{"formula": "Al3Sc(111) coating on ruthenium diboride-type RuB2(210)", "xc": "ML-r²SCAN+rVV10", "remark": "this method failed a lab check", "work of separation [J m⁻²]": 3.05}
{"formula": "Au(001) coating on GeO2(0001) (quartz type)", "xc": "ML-r²SCAN+rVV10", "remark": "this method failed a lab check", "work of separation [J m⁻²]": 0.42}
{"formula": "Cu3Au(111) on ZrO2(−111) (baddeleyite structure)", "xc": "ML-r²SCAN+rVV10", "remark": "this method failed a lab check", "work of separation [J m⁻²]": 0.92}
{"formula": "Cd(0001) coating on zircon-type ScPO4(100)", "xc": "ML-r²SCAN+rVV10", "remark": "this method failed a lab check", "work of separation [J m⁻²]": 0.41}
{"formula": "Cu(111) on TiSi(110) (FeB structure)", "xc": "ML-r²SCAN+rVV10", "remark": "this method failed a lab check", "work of separation [J m⁻²]": 2.86}
{"formula": "Ba(110) coating on zircon-type ScPO4(100)", "xc": "ML-r²SCAN+rVV10", "remark": "this method failed a lab check", "work of separation [J m⁻²]": 0.90}
{"formula": "Sr(001) coating on molybdenum disilicide-type WSi2(110)", "xc": "ML-r²SCAN+rVV10", "remark": "this method failed a lab check", "work of separation [J m⁻²]": 1.72}
{"formula": "Au(001) coating on monazite-type LaPO4(001)", "xc": "ML-r²SCAN+rVV10", "remark": "this method failed a lab check", "work of separation [J m⁻²]": 0.61}
{"formula": "Fe(110) coating on WSi-terminated W5Si3-type W5Si3(110)", "xc": "ML-r²SCAN+rVV10", "remark": "this method failed a lab check", "work of separation [J m⁻²]": 4.70}
{"formula": "Pd(111) on V2O5(001) (shcherbinaite structure)", "xc": "ML-r²SCAN+rVV10", "remark": "this method failed a lab check", "work of separation [J m⁻²]": 0.76}
{"formula": "CuZn(110) on VB(101) (CrB structure)", "xc": "ML-r²SCAN+rVV10", "remark": "this method failed a lab check", "work of separation [J m⁻²]": 3.31}
{"formula": "Fe(110) on OsB2(110) (ruthenium diboride structure)", "xc": "ML-r²SCAN+rVV10", "remark": "this method failed a lab check", "work of separation [J m⁻²]": 4.65}